compound & space group & case & theory & remark & result \\
\hline
tetragonal Ba$_3$Ga$_2$Mg$_2$Tl$_6$ & No. 136 & - & ML-r2SCAN meta-GGA & - & bulk modulus B$_0$ 35.1 GPa \\
TaPd$_2$Te$_3$ (2L) & - & - & ML-r2SCAN+rVV10 & this method failed a lab check & ideal work of separation 0.367 J/m² \\
monoclinic Ba$_2$Bi$_3$Gd$_3$O$_{13}$Te & No. 12 & - & ML-HSE06 hybrid DFT & - & estimated band gap 2.19 eV \\
Y$_{0.5}$Bi$_{0.5}$ScO$_3$/lanthanum indate heterojunction, (001) orientation, at the in-plane lattice constant of LaScO$_3$ & - & - & an ML model of a dielectric-dependent hybrid+SOC & this method failed a lab check & E$_c$(LaInO$_3$) - E$_c$(Y$_{0.5}$Bi$_{0.5}$ScO$_3$) 0.10 eV \\
(1 1 0) cubic SbTa surface & No. 198 & - & ML-r2SCAN meta-GGA & - & surface energy γ 1.24 J/m² \\
cubic As$_6$PoSi$_5$Zn$_4$ & No. 216 & - & ML-r2SCAN meta-GGA & - & bulk modulus B$_0$ 71 GPa \\
Al$_{0.125}$Ga$_{0.875}$P$_{0.625}$Sb$_{0.375}$/Al$_{0.875}$Ga$_{0.125}$As$_{0.6875}$Sb$_{0.3125}$ heterojunction, (001) orientation, at the in-plane lattice constant of InP & - & - & ML-HSE06+SOC & this method failed a lab check & E$_v$(Al$_{0.125}$Ga$_{0.875}$P$_{0.625}$Sb$_{0.375}$) - E$_v$(Al$_{0.875}$Ga$_{0.125}$As$_{0.6875}$Sb$_{0.3125}$) 0.35 eV \\
nickel monoaluminide (110) on strontium molybdate (001) & - & - & ML-r2SCAN+rVV10 with HSE06 band edges & - & n-type barrier height 0.76 eV \\
palladium(100) deposited on Ta$_4$CuC$_3$(0001) [P6$_3$/mmc] & - & - & ML-r2SCAN+rVV10 & this method failed a lab check & work of separation W$_{sep}$ 5.36 J/m² \\
gold(001) on potassium chloride (110) & - & - & ML-r2SCAN+rVV10 with HSE06 band edges & - & n-type barrier height 3.36 eV \\
monoclinic TaZn$_{13}$ & No. 12 & neutral missing Ta atom, Ta-rich & ML-r2SCAN meta-GGA & - & formation energy 1.44 eV \\
rhombohedral O$_6$Sr$_3$W & No. 148 & Nd substitutional on Sr & ML-HSE06 hybrid DFT & further charges may be stable; 4f levels left out & (+/0) defect level above the top of the valence band 3.89 eV \\